Estimated by a model fitted to DFT

Ru(0001) on CdF₂(110) (fluorite structure) by ML-estimated r2SCAN+rVV10 (remark: this method failed a lab check: a work of adhesion's change between two substrates) → work of separation W_sep 1.41 J m⁻²
P63/m Sr3GaN3(0001) on R-3m SrUO4(01-12) by ML-estimated r2SCAN+rVV10 → work of separation W_sep 1.32 J m⁻²
La(001) on HfGeO₄(001) (scheelite structure) by ML-estimated r2SCAN+rVV10 (remark: this method failed a lab check: a work of adhesion's change between two substrates) → work of separation W_sep 2.9 J m⁻²
C2/m CoGe(001) on Fm-3m Cu(111) by ML-estimated r2SCAN+rVV10 → work of separation W_sep 2.86 J m⁻²
P63/mmc Pt2B(0001) on P4/mmm FePt(001) by ML-estimated r2SCAN+rVV10 → work of separation W_sep 3.9 J m⁻²
tetragonal NbP(101)/hexagonal ZnO(101̄0) interface by ML-estimated r2SCAN+rVV10 (remark: this method failed a lab check: work of separation) → work of separation W_sep 1.51 J m⁻²
orthorhombic MgB₄(001)/matlockite-type NdOCl(001) interface by ML-estimated r2SCAN+rVV10 → work of separation W_sep 0.46 J m⁻²
fcc Cu(111)/orthorhombic Mo₂C(010) interface by ML-estimated r2SCAN+rVV10 → work of separation W_sep 3.78 J m⁻²